According to ML-r2SCAN+rVV10, amorphous Zn36B33Ta31 oxide (remark: a learned potential made the glass) has an elastic modulus of 78 GPa.